Formula  Symmetry  Method  Estimated VBM–CBM gap [eV]
CrAg4PtF13  Cm  ML-DFT-HSE06  0.26